formula, theory, grain boundary segregation free energy [eV]
Fe in W at 550 K, ML-r2SCAN meta-GGA, -0.9